SiGe(110)–YAg interface by ML-r2SCAN => energy per unit interface area -0.7 J/m2
HfAl10Cr2Pd2 [#127] by ML-r2SCAN => bulk elastic modulus 116 GPa